To the reader: each result here is what a machine-learned model estimates the named functional would give, not a calculation or measurement. Some random noise has been added.

ML-predicted HSE06 pair binding energy (energy of the isolated neutral defects minus that of the neutral pair) for Hf occupying one W site in the first coordination shell of Ta occupying one W site in WS2 (P63/mmc): 0.3 eV.
In ML-predicted HSE06, the pair binding energy (energy of the isolated neutral defects minus that of the neutral pair) associated with one Ti atom in an interstitial position with substitutional Pt on the Hf site as its nearest neighbour in HfSiO4 is about 8.98 eV.
ML-predicted HSE06 | Co on the Mg sublattice adjacent to interstitial C in MgO (Fm-3m) | complex binding energy (sum of the two neutral formation energies minus that of the neutral pair) | 5.7 eV
The value we adopt for the ML-predicted HSE06 association energy (energy released on pairing, with all species neutral) of Ca occupying one Si site paired with the Sc-on-Zr substitution at nearest-neighbour distance in zircon, ZrSiO4 is about 1.1 eV.
In the case of an extra Au atom between lattice sites and a single Al interstitial in adjacent positions in the Si3N4 (P63/m) lattice, the neutral-pair binding energy from ML-predicted HSE06 is about 2.6 eV.
With the ML-predicted HSE06 functional, the pair binding strength (energy by which the neutral pair lies below its separate neutral constituents) for monolayer MoS2 containing an extra Au atom on the monolayer and the Te-on-S substitution as nearest neighbours works out to about 0.3 eV.
System: substitutional F on the O site immediately neighbouring one Se atom in place of a host O atom in ZrO2; functional: ML-predicted HSE06; binding energy (cost of moving the two defects far apart, all species neutral): about -0.1 eV.
Result for substitutional Ta on the Ga site next to the Pt_Ga substitutional defect in GaP (F-43m), ML-predicted HSE06 level, neutral complex binding energy: about 0.9 eV.
